Estimates, from a fitted model

For each compound: ML-estimated band gap E_g [electron volts]; ML-estimated Young's modulus [GPa]; ML-estimated characteristic Debye temperature [K]; ML-estimated coefficient of linear thermal expansion [10⁻⁶ K⁻¹]
Br1 In1 K6 Te4 = 2.44 20.4 152 29.7
sulphur monoxide (SO) = 3.51 16.5 205 30.9
Cr3 Ga2 I17 Pd1 = 1.21 18.8 122 24.9
Ag2 Br4 Co1 = 2.65 19.4 127 22.1
Rb$_{0.7}$K$_{0.3}$ErS$_2$ = 3.88 72 272 15.3
Hg$_{0.75}$Cd$_{0.25}$S = 1.09 43.8 171 3.5
Mg$_{0.69}$Sn$_{0.31}$Se = 1.81 77 279 16.2
Ag1 Bi1 Se3 Sn1 = 0.52 42.9 164 16.8
Br1 Hg3 O4 Sb1 = 2.61 42.2 155 18.0
NaGe2P3 = 1.76 53 308 13.7
Cd3 P2 Se8 = 2.19 37.8 182 11.7
Cs1 Gd1 Nb2 O7 (Pmc2$_1$) = 3.67 131 363 9.9
RbBaF3 = 9.91 44.8 245 22.9
N4 Sr3 W1 = 2.44 84 294 12.9
Cu$_{0.45}$Ag$_{0.45}$Tl$_{0.05}$InTe$_2$ = 0.89 43.4 173 8.2
Eu$_{1.83}$Ta$_3$Sb$_{12}$O$_{32}$ = 2.65 102 325 10.0
Cl4 I2 K2 Se1 = 1.95 18.4 150 40.1
Cu$_2$GeSe$_{2.3}$S$_{0.7}$ = 1.12 70 259 10.0
Cd6Ag5Sn4BiS18 = 1.80 43.5 206 8.6
Ga2 Lu3 Te8 = 0.72 49.0 175 12.9
Ba1 Se4 Sn1 Zn1 = 2.28 41.4 189 13.4
Na$_{0.47}$Rb$_{0.53}$AsSe$_2$ = 1.84 23.5 163 29.1
Cs2Hg3Sn1.4Ge0.6S8 = 2.59 29.3 152 18.2
In$_{0.1}$Ga$_{0.9}$As$_{0.04}$P$_{0.96}$ = 2.20 125 414 5.3